Machine-learning estimates, not calculations

tetragonal zirconia (space group P4<sub>2</sub>/nmc, tetragonal), Lu<sub>i</sub> migration, charge state +1 | surrogate HSE06 | migration barrier: 1.91 eV
SiC (space group F-43m), Sc migration by the vacancy mechanism, 3C, on C's site, paired with a vacancy of C, charge +1 | ML-estimated HSE06 | migration barrier: 4.79 eV
cadmium telluride, diffusion of Cd-site Re via Cd vacancies, charge state -1 | ML-predicted HSE06 | migration barrier: 1.74 eV
rhombohedral lithium tantalate (space group R3c, rhombohedral), Zr<sub>i</sub> migration, charge state +4 | surrogate r2SCAN | migration barrier: 3.5 eV
indium phosphide, W<sub>i</sub> migration, charge state +3 | estimated r2SCAN | migration barrier: 1.61 eV
wurtzite beryllium oxide (space group P6<sub>3</sub>mc, hexagonal), Au<sub>i</sub> migration, charge state -1 | surrogate r2SCAN | migration barrier: 0.95 eV
gallium nitride, Se<sub>i</sub> migration, charge state +2 | surrogate r2SCAN | migration barrier: 1.17 eV
tetragonal strontium titanate (space group I4/mcm, tetragonal), Lu<sub>i</sub> migration, charge state +3 | ML-predicted HSE06 | migration barrier: 2.11 eV
HfO2 (space group P21/c), In migration by the interstitial mechanism, monoclinic, charge +1 | ML-predicted r2SCAN | migration barrier: 2.19 eV
AlAs (space group F-43m), Sn migration by the interstitial mechanism, zinc-blende, charge +2 | surrogate r2SCAN | migration barrier: 1.4 eV
zinc selenide, Au<sub>i</sub> migration, charge state +1 | estimated r2SCAN | migration barrier: 0.42 eV
cuprite cuprous oxide (space group Pn-3m, cubic), Pt<sub>i</sub> migration, charge state 0 | ML-HSE06 | migration barrier: 0.86 eV
GeO2 (space group P3121), P migration by the interstitial mechanism, α-quartz, charge +3 | ML-predicted r2SCAN | migration barrier: 1.69 eV
GaAs (space group F-43m), Nb migration by the interstitial mechanism, zinc-blende, charge +2 | ML-HSE06 | migration barrier: 1.9 eV
In2O3 (space group Ia-3), Al migration by the interstitial mechanism, bixbyite, charge +1 | ML-predicted r2SCAN | migration barrier: 1.41 eV
silicon, Hf<sub>i</sub> migration, charge state +4 | ML-r2SCAN | migration barrier: 1.69 eV
diamond-cubic carbon (space group Fd-3m, cubic), diffusion of C-site S via C vacancies, charge state -2 | surrogate r2SCAN | migration barrier: 7.34 eV
rhombohedral yttrium oxyfluoride (space group R-3m, rhombohedral), Br<sub>i</sub> migration, charge state +3 | surrogate r2SCAN | migration barrier: 1.85 eV
rock salt tantalum carbide (space group Fm-3m, cubic), diffusion of Ta-site Zr via Ta vacancies | surrogate r2SCAN | migration barrier: 4.93 eV